Rough figures, taken from calculations and perturbed at random.

Entry for F migration by the vacancy mechanism in ZrO2 (P42/nmc, tetragonal, on O's site, paired with a vacancy of O, charge +3) (remark: The guest and the vacancy have formal charges of one sign, so they may repel, and be kept together only by the definition): approximate HSE06 top of the highest hop in which the guest moves = about 0.33 eV.
The transition level below conduction band (+5/+4) obtained with approximate HSE06 for N incorporated on the O sublattice in A-La$_2$O$_3$ (remark: the host may rearrange around N_O(+5); N_O(+5) may not be converged; N_O(+4) may not be converged) is about 4.9 eV.
If approximate r²SCAN (VASP, on a learned potential's structure, cutoff ev: 450, mesh ang: 32) is used for the Cu Σ27(115) GB with S segregated to the large-volume substitutional site, the resulting segregation energy per defect is -0.58 eV.
Within the approximate r²SCAN approximation, the upper bound on the migration barrier (in all three dimensions) for Ni hopping between interstitial positions in GaN (net charge 0) takes the value 2.03 eV.
The approximate r²SCAN+rVV10 with HSE06 band edges value of the hole barrier from the lower sheet into the upper for the 2D heterostructure BiTeBr/BiI$_3$ (remark: this method failed a lab check: barrier for holes) is -0.35 eV.
Checked the approximate HSE06 migration barrier (in all three dimensions) for Ag hopping between interstitial positions in corundum Al$_2$O$_3$ (R-3c, doubly positive, unpaired electrons: 1) and got 2.14 eV.
The approximate r²SCAN (VASP, relaxed) functional places the segregation energy from the bulk for S for Ge in plane 3 (site 5, with 4 Si as neighbours) at a contact of amorphous Ti0.50(Si,Ge)0.50 on Si0.5Ge0.5, wide sample 1 at about -0.74 eV.
For the 2D heterostructure YOBr/HfS$_2$ (remark: this method failed a lab check: barrier for holes), we find the approximate r²SCAN+rVV10 with HSE06 band edges hole barrier from the lower sheet into the upper to be 1.4 eV.
According to approximate r²SCAN+rVV10 with HSE06 band edges, the conduction offset (film less substrate) for ZrMo$_2$O$_8$ (001) with a GaAs (110) overlayer equals 0.60 eV.
